orthorhombic Bi2Tc3Ga4CdP12 (P212121) by ML-DFT-r2SCAN -> shear modulus 62 GPa
orthorhombic Ga2Cd3S6 (Fdd2) by ML-r2SCAN+rVV10 -> shear modulus 18.7 GPa
hexagonal Os3HoB2 (P6/mmm) by ML-DFT-r2SCAN -> shear modulus 131 GPa
orthorhombic Cu3MgSr2Rb3S6 (Cmme) by ML-DFT-r2SCAN -> shear modulus 15.8 GPa
BaPdPtGa2 (I-4m2) by ML-DFT-r2SCAN -> shear modulus 18.9 GPa
tetragonal GaPd4Sr2Si3 (P-4m2) by ML-DFT-r2SCAN -> shear modulus 35.2 GPa
trigonal Rh15CuMg4Th7Pr7 (P-3m1) by ML-DFT-r2SCAN -> shear modulus 28.1 GPa
monoclinic LaBe11HC2N8 (P21/m) by ML-DFT-r2SCAN -> shear modulus 133 GPa
CoGa2TiO6 (C2/c) by ML-r2SCAN+U -> shear modulus 71 GPa
orthorhombic MnZr2N (Cmcm) by ML-DFT-r2SCAN -> shear modulus 91 GPa
Na4Cl (R-3m) by ML-r2SCAN+D4 -> shear modulus 4.71 GPa
monoclinic La2K2Si2Sb2O13 (C2/m) by ML-DFT-r2SCAN -> shear modulus 46.6 GPa
SrSbO3 (F-43m) by ML-DFT-r2SCAN -> shear modulus 55 GPa
orthorhombic Ti2HoNaO6 (Pmn21) by ML-r2SCAN+U -> shear modulus 95 GPa
hexagonal Co3Pt2Lu (P6/mmm) by ML-r2SCAN+rVV10 -> shear modulus 73 GPa
tetragonal Ag5Rh3 (P4/mmm) by ML-DFT-PBEsol -> shear modulus 54 GPa